Estimates, from a fitted model

# ML-estimated band gap [electron-volts]; ML-estimated highest zone-center phonon frequency [cm⁻¹]; ML-estimated bulk modulus [GPa]; ML-estimated ΔH_f [eV per atom]
V$_2$Pb$_4$Te$_6$O$_{21}$ 3.05, 851, 46, -1.45
LiCs3Hg3Cl10 3.60, 341, 23, -1.52
CuPO$_2$ 3.39, 1025, 44, -1.47
Ge0.95Si0.05 0.77, 384, 75, -0.03
Ca$_3$V$_2$(SO$_4$)$_4$ 2.80, 1207, 50, -2.29
CsH4Ga 5.82, 1811, 9, -0.25
NaNd(NbS$_3$)$_2$ 0.83, 405, 63, -1.56
Yb4Ir(SO5)2 (space group Pbcm) 2.14, 942, 120, -2.59